Surrogate-model predictions

{"compound": "Fm-3m LaTe(100) on Pmn21 Cu2CdGeS4(010)", "method": "ML-predicted r²SCAN+rVV10", "remark": "this method failed a lab check: work of separation", "work of separation [J/m2]": 1.03}
{"compound": "Ta2C(0001) (P-3m1)/V2AlC(0001) (P6_3/mmc) junction", "method": "ML-predicted r²SCAN+rVV10", "work of separation [J/m2]": 5.78}
{"compound": "In(101) (I4/mmm)/YCo5(11-21) (P6/mmm) junction", "method": "ML-predicted r²SCAN+rVV10", "work of separation [J/m2]": 2.79}
{"compound": "I41/amd Sn(101) on F-43m BAs(111)A", "method": "ML-predicted r²SCAN+rVV10", "remark": "this method failed a lab check: work of separation", "work of separation [J/m2]": 1.61}